Estimates for ideal, clean interfaces

estimated r2SCAN+rVV10 run on rhombohedral NiS(10-11)/fcc Pd(100) finished: work of separation = 2.62 J/m²
estimated r2SCAN+rVV10 run on Ta(110) in contact with N-terminated MoN(11−20) (remark: this method has passed no lab check, and failed one on pairs that react) finished: work of separation = 4.31 J/m²
estimated r2SCAN+rVV10 run on monoclinic Pt3Si(11-1)/hexagonal MoS2(0001) (remark: this method failed a lab check: work of separation) finished: work of separation = 1.14 J/m²
estimated r2SCAN+rVV10 run on orthorhombic Bi2GeO5(100)/kesterite Cu2ZnSnS4(001) finished: work of separation = 0.86 J/m²
estimated r2SCAN+rVV10 run on hcp Tl(10-10)/hexagonal MoSe2(0001) (remark: this method failed a lab check: work of separation) finished: work of separation = 0.5 J/m²
estimated r2SCAN+rVV10 run on Fm-3m YB12(111) on P63/mmc Tm(10-10) finished: work of separation = 4.59 J/m²
estimated r2SCAN+rVV10 run on cubic CuI(110)/1:2 ordered perovskite Ba3MgNb2O9(11-20) finished: work of separation = 0.64 J/m²
estimated r2SCAN+rVV10 run on orthorhombic Zr3AlN(021)/tetragonal AgAlSe2(101) (remark: this method failed a lab check: work of separation) finished: work of separation = 2.35 J/m²
estimated r2SCAN+rVV10 run on orthorhombic ScSi(010)/B2 YAg(110) finished: work of separation = 1.94 J/m²
estimated r2SCAN+rVV10 run on perovskite GdGaO3(100)/cubic Ho2O3(110) finished: work of separation = 1.96 J/m²
estimated r2SCAN+rVV10 run on Heusler Co2MnGe(110)/rhombohedral IrF3(10-14) (remark: this method failed a lab check: work of separation) finished: work of separation = 2.92 J/m²
estimated r2SCAN+rVV10 run on P41212 Ti5Si4(001) on Fm-3m PbTe(110) (remark: this method failed a lab check: work of separation) finished: work of separation = 1.61 J/m²
estimated r2SCAN+rVV10 run on tetragonal Cr5B3(001)/cubic PbTiO3(100) (remark: this method failed a lab check: work of separation) finished: work of separation = 4.06 J/m²
estimated r2SCAN+rVV10 run on Immm V3B4(110) on Fm-3m Co(100) finished: work of separation = 4.41 J/m²
estimated r2SCAN+rVV10 run on Pu2C3-type Y2C3(110)/β-ZrMo2O8(001) (remark: this method failed a lab check: work of separation) finished: work of separation = 2.88 J/m²
estimated r2SCAN+rVV10 run on hexagonal Hf(10-11)/bcc V(110) finished: work of separation = 4.16 J/m²